{"formula": "Sr₉Ta₃N₉Cl₄F₂", "sg": "P-1, No. 2", "xc": "ML-r2SCAN meta-GGA", "C13 [GPa]": 42}
{"formula": "C₁₉H₁₈ClNO", "sg": "P-1, No. 2", "xc": "ML-r2SCAN+rVV10", "C13 [GPa]": 9}